Neural-network predictions for materials that may not exist:

Within ML-r²SCAN, quasi-harmonic to first order, Rh6Ti2B (#225) is found to have a mean linear thermal expansion coefficient at 300 K from r2SCAN of 8.1 10⁻⁶/K.
CuH24C26S5O4 (Cm) was studied in ML-r2SCAN, where its mean linear CTE at 300 K equals 20.7 10⁻⁶/K.
InGa7Sb8 (F-43m) was studied in ML-r²SCAN+rVV10, where its mean linear CTE at 300 K equals 6.6 10⁻⁶/K.
ZnMn2Ni (#123) was studied in ML-r²SCAN, quasi-harmonic to first order, where its mean linear thermal expansion coefficient at 300 K from r2SCAN equals 14.6 10⁻⁶/K.
Within ML-r²SCAN, quasi-harmonic to first order, Sn2Zr3ScC2 (#156) is found to have a mean linear thermal expansion coefficient at 300 K from r2SCAN of 7.8 10⁻⁶/K.
Within ML-r²SCAN, quasi-harmonic to first order, Cu7SiAs2Se8 (#87) is found to have a mean linear thermal expansion coefficient at 300 K from r2SCAN of 13.0 10⁻⁶/K.
Al2TeS2 (I41md) was studied in ML-r²SCAN, quasi-harmonic to first order, where its mean linear thermal expansion coefficient at 300 K from r2SCAN equals 8.8 10⁻⁶/K.
Within ML-r2SCAN, TiVW (P-1) is found to have a mean linear CTE at 300 K of 6.6 10⁻⁶/K.
Within ML-r2SCAN, Pt2NiZr (#139) is found to have a mean linear CTE at 300 K of 9.5 10⁻⁶/K.
Within ML-r2SCAN, Pd4Se (#114) is found to have a mean linear CTE at 300 K of 14.5 10⁻⁶/K.
Within ML-r2SCAN, SnSr2GeN (#51) is found to have a mean linear CTE at 300 K of 14.7 10⁻⁶/K.
Within ML-r2SCAN, Mn3W13 (#38) is found to have a mean linear CTE at 300 K of 5.5 10⁻⁶/K.